Learned estimates of DFT results for materials that may not exist.

Q: What does ML-r²SCAN+rVV10 with HSE06 band edges give for cubic InAs(111)A with a cubic CeO2(111) overlayer?
A: The barrier height for holes going from CeO2 to InAs is -2.6 eV.

Q: What does ML-r²SCAN with HSE06's shift give for glassy Al-Ti-Sr-Hf-O (cation ratio Al:Ti:Sr:Hf = 58:20:14:8) (remark: a learned potential made the glass; this method failed a lab check)?
A: The predicted Tauc bandgap Eg is 4.6 eV.

Q: What does ML-r²SCAN+U give for F18 Mn2 Ni4 Rb3 Tl3 (C2, No. 5)?
A: The average electron effective mass is 2.6 m₀.

Q: What does ML-HSE give for a neutral O-site vacancy (V_O) in O12 S4 (P-42_1c, No. 114) (oxygen-rich environment)?
A: The defect formation energy is 1.8 eV.

Q: What does ML-r²SCAN with HSE06 band edges give for a Tb-for-Cd substitution (Tb_Cd) in Bi2 Cd1 O4 (Fd-3m, No. 227) (remark: further charges may be stable; 4f levels left out)?
A: The (+1/0) donor level above the valence band is 2.8 eV.

Q: What does ML-r²SCAN+rVV10 give for C6H12PN3O (R3m)?
A: The average electron effective mass is 2.0 m₀.

Task: estimate the ML-r²SCAN+rVV10 result for Sb2 Te3 Zn4 (P2_12_12, No. 18).
Answer: B0 49 GPa

Task: estimate the ML-r²SCAN result for Nd6 Pd13 Zn4 (Im-3m, No. 229) (remark: 4f levels left out).
Answer: predicted Eg 0.0 eV